Task: estimate the ML-r²SCAN result for Ta₂LaO₅N in Pc, monoclinic.
Answer: high-frequency dielectric constant ε∞ 5.71